Surrogate-model predictions

Q: What does surrogate HSE give for the complex formed by vanadium at an interstitial site and a Mg-on-Hf substitution in HfO2 (Pca2_1, #29)?
A: The binding energy of the complex (positive means attraction) for Fermi level at the host's own trapped hole's level is 0.7 eV.

Q: What does ML-estimated HSE give for the (V(B) + N(As)) complex in c-BAs?
A: The binding energy of the complex (positive means attraction) for E_F = E_v + E_g/2 is 1.11 eV.

Task: estimate the ML-estimated HSE result for the complex formed by vanadium at an interstitial site and a Ca-on-Al substitution in α-Al2O3 (R-3c, #167).
Answer: binding energy of the complex (positive means attraction) for (Ca(Al)–vanadium(i))^{2+} from Ca(Al)^{-} + vanadium(i)^{3+} 1.71 eV

Q: What does estimated HSE give for the (F(i) + Cu(i)) complex in Si-I?
A: The binding energy of the complex (positive means attraction) for (Cu(i)–F(i))^{0} from Cu(i)^{+} + F(i)^{-} is 0.86 eV.

Q: What does ML-HSE give for interstitial Cu next to interstitial O in CaF2 (Fm-3m)?
A: The binding energy of the complex (positive means attraction) for neutral pair from neutral constituents is 5.16 eV.

Task: estimate the surrogate HSE result for the (Si(Zr) + S(O)) complex in HfZrO4 (Pc, #7) (an ordered alloy).
Answer: binding energy of the complex (positive means attraction) for (S(O)–Si(Zr))^{4+} from S(O)^{4+} + Si(Zr)^{0} 2.82 eV

Task: estimate the estimated HSE result for the (V(Zr) + V(Zr)) complex in baddeleyite (ZrO2).
Answer: binding energy of the complex (positive means attraction) for E_F = E_v + E_g/2 -1.11 eV

Q: What does estimated HSE give for the (F(i) + Hf(Ga)) complex in wurtzite GaN?
A: The binding energy of the complex (positive means attraction) for (Hf(Ga)–F(i))^{0} from Hf(Ga)^{+} + F(i)^{-} is 1.03 eV.

Q: What does ML-predicted HSE give for the (F(O) + Ca(Si)) complex in α-quartz SiO2?
A: The binding energy of the complex (positive means attraction) for (Ca(Si)–F(O))^{0} from Ca(Si)^{-} + F(O)^{+} is 3.25 eV.

Task: estimate the surrogate HSE result for the (C(i) + Be(In)) complex in bixbyite In2O3.
Answer: binding energy of the complex (positive means attraction) for (Be(In)–C(i))^{3+} from Be(In)^{-} + C(i)^{4+} 3.85 eV

Task: estimate the ML-estimated HSE result for Zr on Sn's site next to interstitial C in alpha-SnO (P4/nmm).
Answer: binding energy of the complex (positive means attraction) for (Zr(Sn)–C(i))^{0} from Zr(Sn)^{0} + C(i)^{0} 0.4 eV

Q: What does estimated HSE give for vanadium (V, which isn't a vacancy) on Ge's site next to interstitial Cl in diamond-cubic Ge (Fd-3m)?
A: The binding energy of the complex (positive means attraction) for E_F = E_v + E_g/2 is 1.23 eV.

Task: estimate the ML-estimated HSE result for the (F(i) + Pd(C)) complex in 4H-SiC.
Answer: binding energy of the complex (positive means attraction) for (Pd(C)–F(i))^{-} from Pd(C)^{0} + F(i)^{-} 0.98 eV

Task: estimate the surrogate HSE result for the (P(i) + K(In)) complex in zinc-blende InP (F-43m, #216).
Answer: binding energy of the complex (positive means attraction) for p-type limit, E_F = E_v 1.59 eV

Q: What does ML-HSE give for the (Mn(i) + Ta(Ge)) complex in alpha-quartz GeO2 (P3_121, #152)?
A: The binding energy of the complex (positive means attraction) for neutral pair from neutral constituents is 1.31 eV.

Q: What does ML-estimated HSE give for the (La(Y) + Ge(Y)) complex in C-type Y2O3?
A: The binding energy of the complex (positive means attraction) for (Ge(Y)–La(Y))^{2+} from Ge(Y)^{+} + La(Y)^{+} is 0.36 eV.

Task: estimate the ML-predicted HSE result for the (O(N) + Ga(B)) complex in hexagonal BN.
Answer: binding energy of the complex (positive means attraction) for n-type limit, E_F = E_c 3.41 eV

Task: estimate the ML-estimated HSE result for the (Mn(i) + As(Ge)) complex in zinc-blende SiGe (F-43m, #216) (an ordered alloy).
Answer: binding energy of the complex (positive means attraction) for (As(Ge)–Mn(i))^{0} from As(Ge)^{+} + Mn(i)^{0} + e⁻ 0.36 eV

Q: What does surrogate HSE give for the (Li(i) + Si(As)) complex in cubic GaAs?
A: The binding energy of the complex (positive means attraction) for (Si(As)–Li(i))^{0} from Si(As)^{-} + Li(i)^{+} is 0.37 eV.

Task: estimate the ML-HSE result for Si on N's site next to Sr on Si's site in beta-Si3N4 (P63/m).
Answer: binding energy of the complex (positive means attraction) for (Si(N)–Sr(Si))^{3+} from Si(N)^{2+} + Sr(Si)^{+} 5.74 eV

Q: What does ML-HSE give for the (F(i) + Mo(Zn)) complex in zincite (ZnO)?
A: The binding energy of the complex (positive means attraction) for (Mo(Zn)–F(i))^{+} from Mo(Zn)^{2+} + F(i)^{-} is 1.22 eV.

Q: What does surrogate HSE give for the (Co(i) + P(Si)) complex in hafnon (HfSiO4)?
A: The binding energy of the complex (positive means attraction) for (P(Si)–Co(i))^{2+} from P(Si)^{+} + Co(i)^{+} is -0.28 eV.

Q: What does ML-estimated HSE give for the (Be(i) + S(O)) complex in rock-salt MgO?
A: The binding energy of the complex (positive means attraction) for (S(O)–Be(i))^{0} from S(O)^{0} + Be(i)^{0} is 0.4 eV.

Task: estimate the ML-HSE result for the (In(Al) + As(Al)) complex in 2H-AlN.
Answer: binding energy of the complex (positive means attraction) for (As(Al)–In(Al))^{0} from As(Al)^{0} + In(Al)^{0} 0.12 eV